Formula & Functional & Junction contact potential [eV] \\
\hline
Ni3Se2(10-11) with a TiB(001) overlayer & ML-r²SCAN+rVV10 & -0.92 \\
Ni3Sn4(100) with a TiSi2(010) (Cmcm) overlayer & ML-r²SCAN+rVV10 & -0.05 \\
Pt(111) with a Nb5Ge3(110) overlayer, coincidence cell 2 & ML-r²SCAN+rVV10 & -1.87 \\
Ir3Si(001) with a Sn(110) overlayer & ML-r²SCAN+rVV10 & -0.84 \\
Co2FeAl(110) with a β-W(100) overlayer & ML-r²SCAN+rVV10 & 0.22 \\
P-6m2 WN(0001) on Fm-3m NbN(100), fit 2 & ML-r²SCAN+rVV10 & 2.25 \\
MnIr(112) with a Ru5Si3(010) overlayer & ML-r²SCAN+rVV10 & 0.30 \\
LaZn5(10-10) with a TiW(100) [bcc (100)] overlayer & ML-r²SCAN+rVV10 & -0.41 \\
Pd4Se(100) with an Ir3Si4(100) overlayer & ML-r²SCAN+rVV10 & -0.28 \\
Cu(111) with a NbB2(10-11) overlayer, coincidence cell 3 & ML-r²SCAN+rVV10 & -0.47 \\
Cr2AlC(10-10) with a LaPb3(110) overlayer & ML-r²SCAN+rVV10 & -0.93 \\
Au(100) with a Ta(110) overlayer & ML-r²SCAN+rVV10 & -0.21 \\
NdGa2(0001) with a Sn(100) overlayer, coincidence cell 4 & ML-r²SCAN+rVV10 & 0.42 \\
I4/mmm In(101) on P-6m2 WC(10-10) & ML-r²SCAN+rVV10 & -1.56 \\
PdCoO2(01-12) with a MgPd(100) overlayer & ML-r²SCAN+rVV10 & -0.78 \\
Sm(0001) with a Cu6Sn5(001) overlayer & ML-r²SCAN+rVV10 & 1.14 \\